* Zr5N6 (R-3m, No. 166): ML-DFT (PBEsol) shear modulus G 116 GPa
* sodium hydride (NaH) (F-43m, No. 216): ML-r2SCAN+rVV10 shear modulus G 10.4 GPa